ML-r²SCAN gives monoclinic Y₃Al₇ZnIn₂Cu (Pm, monoclinic) a predicted band gap of 0.00 eV. ML-r2SCAN+rVV10 with HSE06 band edges gives Rh (111) bonded to Sr-terminated SrHfO₃ (101) an electron barrier of 2.91 eV. ML-r²SCAN gives the (100) face of 1212-type TlBa₂YCu₂O₇ an ionization energy of 4.55 eV. an ML model of a dielectric-dependent hybrid with spin–orbit coupling gives the β-In₀.₅Ga₁.₅O₃/β-Al₀.₂₅Ga₁.₇₅O₃ heterojunction (substrate: β-Al₀.₇₅Ga₁.₂₅O₃(010)) (remark: this method failed a lab check) a hole barrier from the first layer into the second of 0.07 eV. ML-GW (G0W0 from r2SCAN) predicts that monoclinic K₂GeTeS₂ (C2/m, monoclinic) has a predicted band gap of 3.21 eV. an ML model of the study of adsorption in HSE06 (starting from r2SCAN's structures) gives the (103) face of tetragonal niobium phosphide NbP (I4₁md, tetragonal) an adsorption energy of H by HSE06 of -1.08 eV. ML-HSE06 gives BaTbYS2F4 (I4/mmm) an electronic permittivity of 3.98. ML-r²SCAN gives the (10-14) surface of La2Mg2Cu6Zn9 (R-3m) a work function of 3.54 eV.